Neural-network predictions for possibly hypothetical materials (not first-principles results):

ML-r2SCAN+U run on CrCsF4 [P-62m, no. 189] (remark: without LO-TO splitting) finished: highest-frequency Γ mode without LO–TO splitting = 622 cm^-1
ML-r2SCAN+rVV10 run on AcNpRb2Se4 [P2/m, no. 10] (remark: without LO-TO splitting) finished: highest-frequency Γ mode without LO–TO splitting = 167 cm^-1
ML-r2SCAN+rVV10 run on BSe [P-3m1, no. 164] (remark: without LO-TO splitting) finished: highest-frequency Γ mode without LO–TO splitting = 975 cm^-1
ML-r2SCAN run on FeH8Mg2Na2 [Pbam, no. 55] (remark: without LO-TO splitting) finished: highest-frequency Γ mode without LO–TO splitting = 1830 cm^-1
ML-r2SCAN+U run on Ce4Dy2Mn2Fe4O21 [Fd-3m] (remark: without LO-TO splitting) finished: highest-frequency Γ mode without LO–TO splitting = 698 cm^-1
ML-r2SCAN run on LaN6P3 [C2, no. 5] (remark: without LO-TO splitting) finished: highest-frequency Γ mode without LO–TO splitting = 1234 cm^-1
ML-r2SCAN+U run on Ba2Na6SrTi3O12 [P42/mmc] (remark: without LO-TO splitting) finished: highest-frequency Γ mode without LO–TO splitting = 805 cm^-1
ML-r2SCAN run on Ag2GeS4Zn [Pna2_1, no. 33] (remark: without LO-TO splitting) finished: highest-frequency Γ mode without LO–TO splitting = 391 cm^-1
ML-r2SCAN+rVV10 run on C2H9N4O4P [Cc] (remark: without LO-TO splitting) finished: highest-frequency Γ mode without LO–TO splitting = 3538 cm^-1
ML-r2SCAN run on Pr2Sm4IClO8 [Cmc21] (remark: without LO-TO splitting) finished: highest-frequency Γ mode without LO–TO splitting = 597 cm^-1
ML-r2SCAN run on MgSb2O5 [P-1] (remark: without LO-TO splitting) finished: highest-frequency Γ mode without LO–TO splitting = 766 cm^-1
ML-r2SCAN+rVV10 run on Bi2CuGeLaSb [Pca2_1, no. 29] (remark: without LO-TO splitting) finished: highest-frequency Γ mode without LO–TO splitting = 203 cm^-1